Ba5Sr6B2O14 (P2/m), Ba and Sr on each other's sites, charge: 0 by ML-r²SCAN -> energy to exchange two nearby atoms 0.0 eV
Pd2AlB2 (Cmmm), Al and Pd on each other's sites, charge: 0 by ML-r²SCAN -> energy to exchange two nearby atoms 1.5 eV
CoNi5SnGe2B2 (P-3m1), Sn and Co on each other's sites, charge: 0 by ML-r²SCAN -> energy to exchange two nearby atoms 2.4 eV
HgGeSiO5 (C2/c), (Si_Hg + Hg_Si) defect complex, charge: 0 by ML-r²SCAN -> energy to exchange two nearby atoms 4.4 eV
MnAuAl2 (P4/mmm), Au and Mn on each other's sites, charge: 0 by ML-r²SCAN -> energy to exchange two nearby atoms 0.5 eV
MgEuGe (Pnma), (Eu_Mg + Mg_Eu) defect complex, charge: 0 by ML-r²SCAN -> energy to exchange two nearby atoms 1.5 eV
LaScZn2 (P4/mmm), La and Sc on each other's sites, charge: 0 by ML-r²SCAN -> energy to exchange two nearby atoms 0.5 eV
In4As3P (P-43m), As and In on each other's sites, charge: 0 by ML-r²SCAN -> energy to exchange two nearby atoms 3.0 eV
Pt3Y (Cmme), (Pt_Y + Y_Pt) defect complex, charge: 0 by ML-r²SCAN -> energy to exchange two nearby atoms 3.2 eV
CoCr2O10Se3 (C2/m), (Co_Cr + Cr_Co) defect complex, charge: 0 by ML-r²SCAN -> energy to exchange two nearby atoms 1.1 eV
Pt2Ta (I4/mmm), (Pt_Ta + Ta_Pt) defect complex, charge: 0 by ML-r²SCAN -> energy to exchange two nearby atoms 2.9 eV
C14H13F5OZn (P-1), F and O on each other's sites, charge: 0 by ML-r²SCAN+rVV10 -> energy to exchange two nearby atoms 1.8 eV
TiHfZnO5 (Pmma), (Zn_Hf + Hf_Zn) defect complex, charge: 0 by ML-r²SCAN -> energy to exchange two nearby atoms 1.1 eV
Bi2GeSe4 (R-3m), (Bi_Ge + Ge_Bi) defect complex, charge: 0 by ML-r²SCAN+rVV10 -> energy to exchange two nearby atoms 0.0 eV
V2ThO7 (Pa-3), one vanadium and one thorium atom with their lattice sites swapped, charge: 0 by ML-r²SCAN -> energy to exchange two nearby atoms 4.2 eV
Co21Mn3Ti16 (Cmmm), (Co_Ti + Ti_Co) defect complex, charge: 0 by ML-r²SCAN -> energy to exchange two nearby atoms 0.9 eV